Machine-learning estimates, not calculations

Crystal, Theory, Remark, W_sep [J/m2]
C2/m Gd3BiO3(100) on I-42d ZnSnP2(110), ML-estimated r2SCAN+rVV10, -, 1.28
film of Cu2CdSnS4 (001) on CuBS2 (101), ML-estimated r2SCAN+rVV10, -, 0.57
film of TmIn3 (100) on K2PtS2 (001), ML-estimated r2SCAN+rVV10, this method failed a lab check: work of separation, 0.43
Im-3m Nb(110) on Fd-3m LuRh2(111), ML-estimated r2SCAN+rVV10, -, 5.01
C2/m Al2O3(100) on Pnma SrSnO3(010), ML-estimated r2SCAN+rVV10, -, 2.19
film of Cu3VS4 (110) on tetragonal ZrO2 (100), ML-estimated r2SCAN+rVV10, -, 0.94
film of TaNi2 (001) on Sr4P2O (001), ML-estimated r2SCAN+rVV10, this method failed a lab check: work of separation, 1.74
P213 PtAl(111) on P3121 IrGe4(0001), ML-estimated r2SCAN+rVV10, -, 2.9
Pm-3m TiRe(110) on Fm-3m ZrB12(110), ML-estimated r2SCAN+rVV10, -, 5.73
Bi(0001) on InTaO4(−111) (wolframite structure), ML-estimated r2SCAN+rVV10, this method failed a lab check: a work of adhesion's change between two substrates, 0.43
film of Cu (110) on TiSi2 (010) (Cmcm), ML-estimated r2SCAN+rVV10, -, 3.67
Pm-3m ThRh3(100) on R-3c CaCO3(10-14), ML-estimated r2SCAN+rVV10, this method failed a lab check: work of separation, 0.84
film of Zr5Al3C (10-10) on MgAs4 (100), ML-estimated r2SCAN+rVV10, this method failed a lab check: work of separation, 1.99
Pm-3n Nb3Pt(111) on P63/mmc NbSe2(0001), ML-estimated r2SCAN+rVV10, -, 2.53
film of LaOF (101) on YVO4 (100), ML-estimated r2SCAN+rVV10, -, 0.98
R-3m RbPrSe2(10-14) on Pnma Ca3SiO(100), ML-estimated r2SCAN+rVV10, -, 0.67
film of YP (100) on ThOS (001), ML-estimated r2SCAN+rVV10, this method failed a lab check: work of separation, 1.27
film of NdZn (100) on YGa2 (11-20), ML-estimated r2SCAN+rVV10, -, 2.29
film of AcH2 (111) on InPO4 (001), ML-estimated r2SCAN+rVV10, this method failed a lab check: work of separation, 2.5
film of Fe4N (111) on NbAs (101), ML-estimated r2SCAN+rVV10, -, 3.78
film of Pt2Ge3 (100) on YB2 (10-11), ML-estimated r2SCAN+rVV10, -, 2.79
film of CuAl2 (211) on RbNdS2 (10-14), ML-estimated r2SCAN+rVV10, this method failed a lab check: work of separation, 0.84
film of ThN (111) on Sn (101), ML-estimated r2SCAN+rVV10, -, 2.69
film of K2Pt (111) on CaCrO4 (110), ML-estimated r2SCAN+rVV10, -, 0.48
rock salt-structured NbC (110) with a CuPd (110) overlayer, ML-estimated r2SCAN+rVV10, "this method has passed no lab check, and failed one on pairs that react", 3.68
rock salt-structured ScN (001) with an AgMg (110) overlayer, ML-estimated r2SCAN+rVV10, this method failed its lab check, 1.03
scheelite-structured SrMoO4 (112) with a Ta (110) overlayer, ML-estimated r2SCAN+rVV10, this method failed a lab check: a work of adhesion's change between two substrates, 1.9
film of Mo3Te4 (10-11) on Nb2B3 (010), ML-estimated r2SCAN+rVV10, -, 2.29
film of Co2MnAl (111) on GaAs (111)B, ML-estimated r2SCAN+rVV10, this method failed a lab check: work of separation, 3.05
film of CoPt (001) on Sb2Te (0001), ML-estimated r2SCAN+rVV10, -, 2.27
I4/mmm Hf3Te2(001) on P42/n Nb3Si(100), ML-estimated r2SCAN+rVV10, -, 1.45
film of cubic CdS (111)A on CaAgAs (10-10), ML-estimated r2SCAN+rVV10, -, 1.26